Q: What does ML-r²SCAN+U+rVV10 shifted to the HSE06 gap give for K3CoBr5 (space group Pnma)?
A: The efficiency of an ideal solar cell 0.5 μm thick by direct absorption is 0.0 %.

Q: What does ML-r²SCAN shifted to the HSE06 gap give for CaLaO2Br (space group P21/m)?
A: The efficiency of an ideal solar cell 0.5 μm thick by direct absorption is 0.0 %.

Task: estimate the ML-r²SCAN+rVV10 shifted to the HSE06 gap result for La3Sr2Br3O5 (space group #89).
Answer: efficiency of an ideal solar cell 0.5 μm thick by direct absorption 0.0 %

Q: What does ML-r²SCAN shifted to the HSE06 gap give for AlIrFeHf (space group #216)?
A: The efficiency of an ideal solar cell 0.5 μm thick by direct absorption is 29.1 %.

Task: estimate the ML-r²SCAN shifted to the HSE06 gap result for Mo3Fe2Pu4Na2K2O20 (space group #4).
Answer: efficiency of an ideal solar cell 0.5 μm thick by direct absorption 26.6 %

Q: What does ML-r²SCAN+rVV10 shifted to the HSE06 gap give for Sr2Sb2W3S12 (space group Ima2)?
A: The efficiency of an ideal solar cell 0.5 μm thick by direct absorption is 21.7 %.

Q: What does ML-r²SCAN+rVV10 shifted to the HSE06 gap give for AgYSrTe3 (space group #11)?
A: The efficiency of an ideal solar cell 0.5 μm thick by direct absorption is 16.1 %.

Q: What does ML-r²SCAN+rVV10 shifted to the HSE06 gap give for Si5O13C2 (space group #5)?
A: The efficiency of an ideal solar cell 0.5 μm thick by direct absorption is 0.1 %.